Estimates for ideal, clean interfaces

When a cubic Ta₃Al₂C(110)/orthorhombic BaTiO₃(010) junction is calculated with ML-predicted r2SCAN+rVV10 (remark: this method failed a lab check: work of separation), the ideal work of separation (W_sep) is 2 J/m².
When the Al₃Sc(111)/Pd₂Si(11−21) (Fe2P type) interface is calculated with ML-predicted r2SCAN+rVV10 (remark: this method has passed no lab check, and failed one on pairs that react), the separation work is 2.8 J/m².
When an orthorhombic InBr(010)/orthorhombic BeSiN₂(100) junction is calculated with ML-predicted r2SCAN+rVV10, the ideal work of separation (W_sep) is 1.1 J/m².
When a TaN(11-20) (P-62m)/tetragonal FePd(001) junction is calculated with ML-predicted r2SCAN+rVV10, the ideal work of separation (W_sep) is 4.2 J/m².
When a fcc Pt(111)/tetragonal BaCu₂O₂(100) junction is calculated with ML-predicted r2SCAN+rVV10 (remark: this method failed a lab check: work of separation), the ideal work of separation (W_sep) is 1.7 J/m².
When a L12 CuAu₃(110)/rhombohedral KTbS₂(10-14) junction is calculated with ML-predicted r2SCAN+rVV10 (remark: this method failed a lab check: work of separation), the ideal work of separation (W_sep) is 1.2 J/m².
We ran ML-predicted r2SCAN+rVV10 on a trigonal Ta₂C(10-10)/rhombohedral TlErS₂(0001) junction (remark: this method failed a lab check: work of separation) and found that its ideal work of separation (W_sep) is 1.7 J/m².
When a zinc-blende ZnTe(110)/half-Heusler ZrCoBi(110) junction is calculated with ML-predicted r2SCAN+rVV10, the ideal work of separation (W_sep) is 1.7 J/m².
We ran ML-predicted r2SCAN+rVV10 on an orthorhombic BaPd(111)/trigonal Sb₂Te(0001) junction and found that its ideal work of separation (W_sep) is 1.1 J/m².
When an oP₁₀-CrB₄(100)/CsCl-type LiTl(100) junction is calculated with ML-predicted r2SCAN+rVV10, the ideal work of separation (W_sep) is 2.8 J/m².
When the Hf(0001)/KCl(001) (rock salt type) interface is calculated with ML-predicted r2SCAN+rVV10 (remark: this method failed a lab check: a work of adhesion's change between two substrates), the separation work is 0.5 J/m².
When a β-W(111)/trigonal SrMg₂Sb₂(0001) junction is calculated with ML-predicted r2SCAN+rVV10 (remark: this method failed a lab check: work of separation), the ideal work of separation (W_sep) is 2.6 J/m².
We ran ML-predicted r2SCAN+rVV10 on a rock-salt TbAs(100)/bcc Na(110) junction and found that its ideal work of separation (W_sep) is 0.8 J/m².
When the CuPd(110)/NiGe(111) (MnP type) interface is calculated with ML-predicted r2SCAN+rVV10 (remark: this method has passed no lab check, and failed one on pairs that react), the separation work is 3.3 J/m².
We ran ML-predicted r2SCAN+rVV10 on a tetragonal Ni₂B(101)/orthorhombic CoB(001) junction and found that its ideal work of separation (W_sep) is 4.6 J/m².
We ran ML-predicted r2SCAN+rVV10 on a hexagonal TiSe(10-10)/tetragonal LaOF(100) junction (remark: this method failed a lab check: work of separation) and found that its ideal work of separation (W_sep) is 0.4 J/m².